formula	symmetry	case	functional	remark	result
PbNb deposited on a-Al$_2$O$_3$, with 7 interfacial O atoms per nm²	-	-	ML-DFT-r2SCAN	a learned potential made the glass; this method failed a lab check	effective work function of the metal on the dielectric 4.86 eV
monoclinic Cu$_2$Sn$_5$Sb$_6$H$_5$(100) surface	#12	-	ML-r2SCAN+rVV10	-	vacuum work function 4.36 eV
cubic ZrOS	#198	Si$_\text{Zr}$, under the most favorable growth conditions for the defect	ML-r2SCAN with HSE06 band edges	further charges may be stable	energy of defect formation with the Fermi level at the gap centre 2.72 eV
rhombohedral Cr$_2$O$_3$(01$\bar{1}$2) on tetragonal HfO$_2$(001), fit 2	-	-	ML-r2SCAN+rVV10 with HSE06 band edges	-	hole barrier from Cr$_2$O$_3$ into HfO$_2$ 1.35 eV